Surrogate-model predictions

surrogate r2SCAN+rVV10 predicts that Mo(100) (Im-3m) on top of KCuO2(110) (Cmcm) (remark: this method failed a lab check: work of separation) has a work of separation per unit area of 4.04 J/m^2.

surrogate r2SCAN+rVV10 gives ThCl4(001) (I4_1/amd) on top of TiNiSn(100) (F-43m) a work of separation per unit area of 0.81 J/m^2.